At room temperature, CsCaI3 (cesium calcium iodide) has an ML-estimated direct band gap of 5.00 eV.